Predictions of a model fitted to DFT for known or invented materials (not first-principles results).

With ML-r2SCAN, we obtain for Cs2Be(N3)4 in C2/m an electronic part of the relative permittivity (ε_el) of 2.51.

Calculations on Sr(OH)Br (strontium hydroxide bromide) in C2/m with ML-r2SCAN yield an electronic part of the relative permittivity (ε_el) of 2.83.

Calculations on Ba7Sn9O24 in R3m with ML-HSE06, on the structure from HSEsol yield an ion-clamped dielectric constant from the HSE06 hybrid functional of 4.18.

Calculations on Cu1 Fe1 K2 Mg1 O4 in I4/mmm with ML-HSE06 yield an electronic part of the relative permittivity (ε_el) of 3.40.

Calculations on C18H20N4NiO6 in P-1 with ML-r2SCAN yield a high-frequency dielectric constant ε_∞ (r2SCAN) of 2.98.

With ML-r2SCAN, we obtain for N2 O7 Si1 in Pc a high-frequency dielectric constant ε_∞ (r2SCAN) of 2.38.

With ML-r²SCAN and r²SCAN+rVV10, we obtain for Bi2 S1 Se2 in Imma an electronic part of the relative permittivity (ε_el) of 16.3.

With ML-HSE06, we obtain for LiNi(SeO4)F in C2/c an electronic part of the relative permittivity (ε_el) of 2.85.

Calculations on the yttrium silver telluride YAgTe2 in P-42_1m with ML-HSE06 yield an electronic part of the relative permittivity (ε_el) of 9.1.

With ML-HSE06, we obtain for C8H12N2O6 in P21/c an electronic part of the relative permittivity (ε_el) of 2.60.

Calculations on Al3 As3 Mn1 Te1 in Pmn2_1 with ML-HSEsol yield an electronic part of the relative permittivity (ε_el) of 7.98.

Calculations on the thorium chromium oxide ThCrO4 in P2/c with ML-HSE06 yield an electronic part of the relative permittivity (ε_el) of 5.41.

With ML-r²SCAN+U and HSE06, we obtain for Ge1 Ni1 O6 Te1 in P-31c an electronic part of the relative permittivity (ε_el) of 3.84.

Calculations on the barium calcium tungsten oxide BaCaW6O20 in P1 with ML-HSE06, on the structure from r²SCANh yield an ion-clamped dielectric constant from the HSE06 hybrid functional of 4.26.

With ML-r²SCAN and r²SCAN+rVV10, we obtain for MgSe (magnesium selenide) in F-43m an electronic part of the relative permittivity (ε_el) of 4.20.

Calculations on the rubidium tin hydride RbSnH3 in R3m with ML-r2SCAN yield a high-frequency dielectric constant ε_∞ (r2SCAN) of 4.41.

Calculations on In1 Nb3 O24 P6 in R3 with ML-r2SCAN yield an electronic part of the relative permittivity (ε_el) of 3.21.

With ML-HSE06, we obtain for Co3 Cr6 O30 Sc6 Ti5 in Pmn2_1 an electronic part of the relative permittivity (ε_el) of 5.09.

With ML-r2SCAN, we obtain for NaB3H8 (sodium octahydrotriborate) in Pmn2_1 a high-frequency dielectric constant ε_∞ (r2SCAN) of 2.58.

With ML-HSE06, we obtain for K3NiH5 in I41/amd an electronic part of the relative permittivity (ε_el) of 2.89.

Calculations on Li8 O1 S3 in P-1 with ML-r2SCAN yield a high-frequency dielectric constant ε_∞ (r2SCAN) of 3.58.

With ML-HSEsol, we obtain for Al2 Li4 Nb4 O25 Ti5 in P1 an electronic part of the relative permittivity (ε_el) of 4.40.

Calculations on As1 Cd3 Ga1 Te3 in Pmn2_1 with ML-HSEsol yield an electronic part of the relative permittivity (ε_el) of 8.2.

With ML-r²SCAN and r²SCAN+rVV10, we obtain for the silver beryllium bismuth telluride AgBeBiTe3 in Cm an electronic part of the relative permittivity (ε_el) of 12.7.

Calculations on K2MnCl2F4 in I4/mmm with ML-r²SCAN+U and HSE06 yield an electronic part of the relative permittivity (ε_el) of 2.52.

Calculations on the neodymium aluminum tin oxide Nd6Al2SnO14 in P-4 with ML-r²SCAN0 yield an electronic part of the relative permittivity (ε_el) of 3.53.

Calculations on GaSbO4 in I41md with ML-HSE06 yield an electronic part of the relative permittivity (ε_el) of 3.90.

With ML-r2SCAN, we obtain for the sodium cadmium vanadium sulfide Na3Cd4VS8 in P4/mnc a high-frequency dielectric constant ε_∞ (r2SCAN) of 6.11.

With ML-HSE06, we obtain for the magnesium scandium oxide Mg2Sc2O5 in P1 an electronic part of the relative permittivity (ε_el) of 3.51.

With ML-r2SCAN, we obtain for Bi1 Ga2 O6 Y1 in P3_221 an electronic part of the relative permittivity (ε_el) of 4.40.

Calculations on Ag2 Nd2 O2 S1 Te1 in P4mm with ML-HSE06 yield an electronic part of the relative permittivity (ε_el) of 6.59.

With ML-r2SCAN, we obtain for SrBi2Te2S2 in R3c a high-frequency dielectric constant ε_∞ (r2SCAN) of 12.3.